Task: estimate the ML-r2SCAN+rVV10 result for I4/mmm KrF2(112) on R-3m CuAlO2(01-12).
Answer: interface dipole 2.2 eV